Machine-learning estimates, not calculations

## NdPt$_2$ (100) deposited on V$_3$Ge (100)
ML-r2SCAN+rVV10 results
work of interfacial separation: 3.8 J/m2

## Cu$_2$SnTe$_3$ (101) deposited on ZrGe$_2$ (010)
ML-r2SCAN+rVV10 results
work of interfacial separation: 1.3 J/m2

## Al (111) bonded to BaSO$_4$ (100)
ML-r2SCAN+rVV10 results
remark: this method failed a lab check: a work of adhesion's change between two substrates
work of separation (WoS): 0.6 J/m2

## Sr (111) bonded to Pd-ended PdCoO$_2$ (0001)
ML-r2SCAN+rVV10 results
remark: this method has passed no lab check, and failed one on pairs that react
work of separation (WoS): 2.9 J/m2

## ZnCN$_2$ (100) deposited on CaGeN$_2$ (101)
ML-r2SCAN+rVV10 results
work of interfacial separation: 1.8 J/m2

## Fd-3m Bi2Ru2O7(100) on R-3m BaSiF6(10-10)
ML-r2SCAN+rVV10 results
remark: this method failed a lab check: work of separation
work of interfacial separation: 0.6 J/m2

## P-3m1 TiSe2(0001) on R-3m SmSI(0001)
ML-r2SCAN+rVV10 results
remark: this method failed a lab check: work of separation
work of interfacial separation: 0.2 J/m2

## Pm-3m AuZn(111) on Fm-3m Li2Te(111)
ML-r2SCAN+rVV10 results
remark: this method failed a lab check: work of separation
work of interfacial separation: 1 J/m2